Estimates only: a machine-learned model predicted what each named method would give, and no value below is a calculation or measurement. Some random noise has been added.

With exchange and correlation described by ML-predicted HSE06 hybrid DFT, the Eb (neutral defects, energy released on pairing) for the Cu_{Ti}–Oᵢ pair in anatase (TiO₂) is 0.1 eV.
For Sb2O3(100) coated with Cu(001), with Cl at a dose of 1.1e15 cm^-2 at the boundary (remark: not checked against measurements), ML-predicted r2SCAN meta-GGA gives the relaxed film-substrate work of separation as about 0.3 J/m².
In the case of a pair made of an Y-for-Ge substitution and a Si-site vacancy in zinc-blende GeSi (F-43m, ordered alloy phase), the pair binding energy (positive = bound) for neutral pair from neutral constituents from ML-predicted HSE06 hybrid DFT is about 3.2 eV.
For the association energy (positive if bound) for neutral defects for a nearest-neighbor $\mathrm{W_{i}}$–$\mathrm{Na_{La}}$ pair in A-La$_2$O$_3$, the ML-predicted HSE06 hybrid DFT value is 5.3 eV.
In ML-predicted r2SCAN meta-GGA, the relaxed separation work associated with the Cu(001)-on-ZnO(10-10) interface carrying F at a coverage of 1/2 ML (remark: not checked against measurements) is 0.62 J/m².
The ML-predicted HSE06 hybrid DFT interstitial trapping energy (energy before capture minus energy after, neutral charge states throughout) for the defect in diamond cubic silicon made by adding the F interstitial to a vacancy whose nearest neighbours include three Mg is 3.7 eV.
For H at an interstitial site complexed with Y at a substitutional site in Ge, the binding energy Eb for neutral pair from neutral constituents (positive = bound) at the ML-predicted HSE06 hybrid DFT level of theory is 1.9 eV.
